Rough figures, taken from calculations and perturbed at random

| Compound | Symmetry | System | Method | Remark | Result |
|---|---|---|---|---|---|
| α-Al2O3 | - | mobile interstitial Ag [+2], unpaired electrons: 1 | approximate r2SCAN | - | migration barrier (in all three dimensions) 2.46 eV |
| monoclinic HfO2 | P21/c | complex of S occupying one O site and C occupying one O site at nearest-neighbour separation | approximate HSE06 | a level of C_O–S_O may be missing | energy gain upon C_O(-2) + S_O(0) → C_O–S_O(-2) -0.35 eV |
| zircon, ZrSiO4 | - | interstitial H next to interstitial H | approximate HSE06 | - | charge-conserving binding energy for H_i(-1) + H_i(+1) → H_i–H_i(0) 1.44 eV |
| C | Fd-3m | C vacancy beside Si substituting for C | approximate HSE06 | - | equilibrium binding energy at mid-gap 6.17 eV |
| Hf0.5Zr0.5O2 in hafnia's polar orthorhombic form, with Hf and Zr in alternate (001) planes | - | gallium substituting for hafnium next to substitutional tantalum on the hafnium sublattice | approximate HSE06 | - | E_C − ε(-1/-2) 0.17 eV |
| β-Si3N4 | - | nearest-neighbour pair of the C-on-Si substitution and the N monovacancy | approximate HSE06 | C_Si–v_N can rearrange into a lower defect | fixed-charge binding energy for C_Si(0) + v_N(+3) → C_Si–v_N(+3) 2.64 eV |